Machine-learning estimates, not calculations

With ML-predicted HSE06, we obtain for the Re_Ti substitutional defect paired with Ba at a site normally held by Ti at nearest-neighbour distance in anatase TiO2 in I41/amd a binding energy (positive if they attract) (Ba_Ti(-1) + Re_Ti(+3) → Ba_Ti–Re_Ti(+2)) of 0.4 eV.

With ML-predicted HSE06, we obtain for substitutional niobium on the tungsten sublattice next to tungsten on the sulfur site in 2H-WS2 in P63/mmc a binding energy for Nb_W(-1) + W_S(0) → Nb_W–W_S(-1) of -0.01 eV.

Calculations on Zr substituting for In beside a Se atom occupying a P site in zinc-blende InP in F-43m with surrogate HSE06 yield a complex binding energy with E_F at the valence band's top of -0.43 eV.

With ML-estimated HSE06, we obtain for Mg at a B site paired with substitutional Ti on the B sublattice in BN in F-43m an energy gain upon Mg_B(-1) + Ti_B(+1) → Mg_B–Ti_B(0) of 0.99 eV.

With estimated HSE06, we obtain for a complex of La on the Mg site and a Na interstitial in rock-salt MgO a binding energy (positive if they attract) (between neutral defects) of 0.06 eV.

Calculations on Ge on the Ga site paired with interstitial F in InGaZnO4 in P2/m (an ordered alloy) with ML-predicted HSE06 yield a binding energy for all-neutral constituents of 2.46 eV.

Calculations on an interstitial Mn atom paired with Ga occupying one Sc site at nearest-neighbour distance in bixbyite Sc2O3 with ML-estimated HSE06 yield a binding energy (positive if they attract) (Ga_Sc(0) + Mn_i(+4) → Ga_Sc–Mn_i(+4)) of 0.67 eV.

With ML-estimated HSE06, we obtain for the Mg_Si-Sb_Si pair in 4H-SiC a complex binding energy for total charge +1 of 0.12 eV.

Calculations on an extra Cu atom between lattice sites with the V_C defect as its nearest neighbour in diamond with ML-HSE06 yield a binding energy for all-neutral constituents of 7.04 eV.

Calculations on Zn on Zr's site next to Zn on Zr's site in HfZrO4 in Pc (an ordered alloy) with ML-predicted HSE06 yield an energy lowering upon pairing, Zn_Zr(0) + Zn_Zr(+1) → Zn_Zr–Zn_Zr(+1) of 1.15 eV.

With ML-hybrid DFT (HSE06), we obtain for the complex formed by a fluorine atom occupying an arsenic lattice site and vanadium at an interstitial site in GaAs an association energy (F$_{As}^{0}$ + vanadium$_{i}^{0}$ -> (F$_{As}$-vanadium$_{i}$)$^{0}$, > 0 is attractive) of 1.5 eV.

With ML-HSE06, we obtain for Lu on W's site next to N on Se's site in bulk 2H-WSe2 a binding energy (positive if they attract) (Lu_W(-1) + N_Se(-1) → Lu_W–N_Se(-2)) of 0.1 eV.

With ML-predicted HSE06, we obtain for the first-neighbour pair formed by Si on the O sublattice and one Cu atom in an interstitial position in alpha-Al2O3 in R-3c a charge-conserving binding energy for Si_O(+1) + Cu_i(+1) → Si_O–Cu_i(+2) of 1.02 eV.

Calculations on substitutional Y on the Si site and the As-on-Si substitution on neighbouring sites in alpha-quartz SiO2 with surrogate HSE06 yield a pair binding energy at total charge +1 of 0.75 eV.

With estimated HSE06, we obtain for a Be atom occupying an In site next to Mg at an In site in bixbyite In2O3 a binding energy at E_F = the conduction band's bottom of -0.33 eV.

Calculations on Ga at a site normally held by Mo as a nearest neighbour of the H_i defect in 2H-MoS2 with ML-HSE06 yield a neutral-state association energy of 1.7 eV.